Estimates, from a fitted model

For each compound: ML-estimated transverse sound velocity [km/s]; ML-estimated Debye temperature [K]
Sr3Cr2(SiO4)3 4.14 607
Ti₂CSe 4.36 621
Rb₂.₇₈Ag₀.₂₂SbSe₄ 1.34 139
Ni₀.₃Pt₀.₇ 2.16 291
Y₀.₀₄Ho₀.₉₆ 1.84 190
SiC₁.₀₁₇B₀.₀₁₃₅N₀.₀₀₁₅ 7.6 1091
Na0.97Ca0.032Mg0.03Al0.968Si2O6 [C2/c] 5.1 765
H₁₃Nb₄I₃N₁₀ 2.05 251
Ga₂CuNi₂ 2.59 339
Ba2VTe4 1.43 138
In₃.₈₂₂Mg₀.₄Si [R3̄m, no. 166] 1.53 170
ZrAs₂Br₈O₃ 1.39 140
Zr0.66Hf0.34C0.94 4.51 637
Tb₂K 1.37 134
CsCuTe₄ [P2₁2₁2₁, no. 19] 1.36 138
copper diiodide (CuI₂) 1.31 134
Rh₃C 2.90 381
NaAs 2.02 242
Nd₁₀Sn₆Te₂S₂₅ 2.39 271
VMnP [Pnma, no. 62] 4.03 531
Cu2Ga0.04Ge0.96Se3 [Imm2] 2.03 244
NiBiSeO 1.94 208
Be₂Si₀.₆Ti₀.₄O₄ 5.6 861
Sn₇S₈ 1.97 222